Neural-network predictions for possibly hypothetical materials:

an ML model of a dielectric-dependent hybrid+SOC predicts that PbHfO3/K0.5Na0.5Ta0.25Nb0.75O3 on SrTiO3(001) (remark: this method failed a lab check) has a VBO (PbHfO₃ relative to K₀.₅Na₀.₅Ta₀.₂₅Nb₀.₇₅O₃) of 0.96 eV.